These notes report only estimates from a machine-learned model of what the named methods would give, not calculations or measurements. Some random noise has been added.

For reference, the estimated hybrid DFT (HSE06) complex binding energy for neutral pair from neutral constituents (positive means attraction) for a defect pair of silver in an interstitial position and a phosphorus atom occupying a silicon lattice site in zincblende Si$_{0.5}$Ge$_{0.5}$ (an ordered alloy) is 0.40 eV.
Method: estimated hybrid DFT (HSE06); property: E_bind (neutral pair from neutral constituents, positive = bound); structure: the sulfur-fluorine pair (S_{O}–F_{i}) in B1 MgO; value: about 0.9 eV.
Within estimated DFT (r2SCAN), the relaxed separation work (lower of the values for leaving the impurity on the film or on the substrate) for Ta-terminated Ta2AlC (0001) (211 MAX type) covered first with 3.1 hydrogen atoms per square nanometre and then with Ag (001) (remark: not checked against measurements) comes to 2.4 J/m2.
Our estimated hybrid DFT (HSE06) estimate of the association energy for neutral pair from neutral constituents (positive means attraction) for the (Sb_Be + Au_i) complex in wurtzite beryllium oxide is 3.3 eV.
What does estimated hybrid DFT (HSE06) give for the Eb (neutral defects, energy released on pairing) of the Ta_Ge–Cl_Ge center in germanium (Ge)? 1.9 eV.
